Approximate values from a learned model (not first-principles results):

According to ML-r²SCAN+U, AuCoMoO6 (#11) has an estimated energy gap of 1.30 eV.